RbK2GdF6 in C2/m
functional: ML-DFT (r2SCAN)
remark: without LO-TO splitting
top optical phonon: 430 cm⁻¹

Mn4Ga8Rh3Au in P-43m
functional: ML-DFT (r2SCAN)
bulk modulus: 125 GPa

amorphous Sb81Y19 oxide
functional: ML-DFT (r2SCAN)
remark: a learned potential made the glass
estimated gap with tail states: 2.6 eV

Li2Mg2GaAlN4 in P21
functional: ML-hybrid DFT (HSE06)
estimated band gap: 4.1 eV